ML estimates for materials that may not exist

| Crystal | Space group | Method | Remark | Result |
|---|---|---|---|---|
| Mg8BeZn16Cd7S32 | Pmmn, orthorhombic | ML-HSE06 | - | ε_∞ 4.8 |
| Cu2ZrO3 | P-1, triclinic | ML-r2SCAN | - | enthalpy of formation -2.0 eV/atom |
| InAs0.9375Sb0.0625/In0.5625Al0.4375P, strained to InP (001) | - | ML-HSE06 with spin–orbit coupling | this method failed a lab check | E_v(InAs0.9375Sb0.0625) - E_v(In0.5625Al0.4375P) 0.8 eV |
| La2Ce4Ga3Ni9Ag18 | P4/mmm | ML-r2SCAN | - | bulk elastic modulus 97 GPa |